Ag2Pd2O7 (space group Pmmm)
functional: ML-r²SCAN
imaginary part of the dielectric function at 633 nm: 12.7

BaHgGa3 (space group Cmcm)
functional: ML-r²SCAN
density of states at the Fermi level with spin-orbit coupling: 0.358 per eV per atom

δ-aluminium oxide hydroxide (space group Pmn2_1, #31)
functional: ML-r²SCAN
electron polaron effective mass: 0.55 m₀

cubic Li3Sb(110) on a hexagonal CdSe(10-10) substrate
functional: ML-r2SCAN+rVV10 with HSE06 band edges
CBM of Li3Sb relative to CdSe: 1.14 eV

indium tribromide (space group Cmcm, #63)
functional: ML-r2SCAN+rVV10
highest Γ-point LO phonon wavenumber: 226 cm⁻¹

CoNiSn6 (space group C2/m, #12)
functional: ML-r²SCAN
interband imaginary permittivity ε″ at 1.5 eV: 40.8

EuNi5P3 (space group Cmcm, #63)
functional: ML-r²SCAN
solar absorptance αs (opaque): 43.8 %

Ca8Pt2Bi (space group C2/m, #12)
functional: ML-r²SCAN
λ at the reflectance dip: 432 nm